According to ML-r2SCAN+rVV10 with HSE06 band edges, Im-3m Cr(100) on Fm-3m PbTe(100) (remark: this method failed a lab check) has a Schottky barrier height for electrons of -0.35 eV.